At the ML-r2SCAN+U level, FeZrWO6 (C2/c) shows a normalized volume derivative of the magnetic moment, (V/M)(dM/dV) of 0.04.
At the ML-r2SCAN level, Ti5Mo4Pt (P4/mmm) shows an interband contribution to ε2 at 0.75 eV of 68.